MgPSePo3 in C2/m, No. 12 / ML-r2SCAN+rVV10 (remark: without LO-TO splitting) / top zone-centre optical mode 362 cm^-1
AlC2O4·2H2O in C2/c, No. 15 / ML-r2SCAN+U+rVV10 (remark: without LO-TO splitting) / top zone-centre optical mode 3672 cm^-1
NdBeO2 in R-3m, No. 166 / ML-DFT (r2SCAN) (remark: without LO-TO splitting) / top zone-centre optical mode 908 cm^-1
SrTh(PO4)2 in C2/c, No. 15 / ML-DFT (r2SCAN) (remark: without LO-TO splitting) / top zone-centre optical mode 1123 cm^-1
MgCdGeS4 in Fdd2 / ML-r2SCAN+rVV10 (remark: without LO-TO splitting) / top zone-centre optical mode 416 cm^-1
Cu4MnSi2S7 in C2, No. 5 / ML-DFT (r2SCAN) (remark: without LO-TO splitting) / top zone-centre optical mode 527 cm^-1
BiZrNbO6 in P-31c / ML-DFT (r2SCAN) (remark: without LO-TO splitting) / top zone-centre optical mode 715 cm^-1
RbNb2PTe10 in Pc / ML-HSEsol (remark: without LO-TO splitting) / top zone-centre optical mode 357 cm^-1
AgInZrS4 in Imma / ML-DFT (r2SCAN) (remark: without LO-TO splitting) / top zone-centre optical mode 355 cm^-1
Be2Co2Pd in C2 / ML-DFT (r2SCAN) (remark: without LO-TO splitting) / top zone-centre optical mode 538 cm^-1
BaCaPaWN5 in C2/c, No. 15 / ML-DFT (r2SCAN) (remark: without LO-TO splitting) / top zone-centre optical mode 925 cm^-1
EuMg2Rh2 in P-3m1 / ML-r2SCAN+rVV10 (remark: without LO-TO splitting) / top zone-centre optical mode 261 cm^-1
Sr3CaRuO6 in P21/c, No. 14 / ML-DFT (r2SCAN) (remark: without LO-TO splitting) / top zone-centre optical mode 626 cm^-1
Be8TiSn7N16 in P1, No. 1 / ML-DFT (r2SCAN) (remark: without LO-TO splitting) / top zone-centre optical mode 836 cm^-1
CsBS3 in P21/c, No. 14 / ML-DFT (r2SCAN) (remark: without LO-TO splitting) / top zone-centre optical mode 772 cm^-1
Ca2Ge3O8 in C2/m / ML-DFT (r2SCAN) (remark: without LO-TO splitting) / top zone-centre optical mode 732 cm^-1
MgAl2Se4 in R-3m, No. 166 / ML-r2SCAN+rVV10 (remark: without LO-TO splitting) / top zone-centre optical mode 477 cm^-1
V2O5 in Pmmn / ML-DFT (r2SCAN) (remark: without LO-TO splitting) / top zone-centre optical mode 1063 cm^-1
V4Ga9Mo5O34 in Cm, No. 8 / ML-r2SCAN+U (remark: without LO-TO splitting) / top zone-centre optical mode 844 cm^-1
Nd4C3O4 in P-1 / ML-DFT (r2SCAN) (remark: without LO-TO splitting) / top zone-centre optical mode 1582 cm^-1
RbTlPbO3 in P21/m, No. 11 / ML-DFT (r2SCAN) (remark: without LO-TO splitting) / top zone-centre optical mode 530 cm^-1
Hg3W2O9 in P21/m / ML-hybrid DFT (HSE06) (remark: without LO-TO splitting) / top zone-centre optical mode 1003 cm^-1
Ce5ScN6 in C2/m, No. 12 / ML-DFT (r2SCAN) (remark: without LO-TO splitting) / top zone-centre optical mode 482 cm^-1
Pb2FeNbO6 in I4mm, No. 107 / ML-r2SCAN+U (remark: without LO-TO splitting) / top zone-centre optical mode 818 cm^-1
Cs2VOCl5 in Cmcm, No. 63 / ML-r2SCAN+rVV10 (remark: without LO-TO splitting) / top zone-centre optical mode 888 cm^-1
MnFe2PdN in Pmm2 / ML-DFT (r2SCAN) (remark: without LO-TO splitting) / top zone-centre optical mode 643 cm^-1
MgAl3CuO6 in R3m, No. 160 / ML-DFT (r2SCAN) (remark: without LO-TO splitting) / top zone-centre optical mode 819 cm^-1
Tm4TeSeO4 in Imm2, No. 44 / ML-DFT (r2SCAN) (remark: without LO-TO splitting) / top zone-centre optical mode 580 cm^-1
AgFe3(SeO4)2(OH)6 in R-3m, No. 166 / ML-r2SCAN+U (remark: without LO-TO splitting) / top zone-centre optical mode 3555 cm^-1
CsNa2F3·2H2O in C2/c, No. 15 / ML-DFT (r2SCAN) (remark: without LO-TO splitting) / top zone-centre optical mode 3528 cm^-1
CsBrO4 in I41/a / ML-hybrid DFT (HSE06) (remark: without LO-TO splitting) / top zone-centre optical mode 943 cm^-1
CaMg2Sb2 in P-3m1, No. 164 / ML-r2SCAN+rVV10 (remark: without LO-TO splitting) / top zone-centre optical mode 256 cm^-1